Surrogate-model predictions

[estimated HSE06] 4H-SiC (space group P63mc), substitutional Te on the Si site with a single B atom replacing C as its nearest neighbour: complex binding energy with E_F at the conduction band's bottom = 0.81 eV
[ML-predicted HSE06] α-quartz SiO2 (space group P3221), complex of a Ba_Si substitution and a Na interstitial: binding energy with pair and constituents neutral = 6.87 eV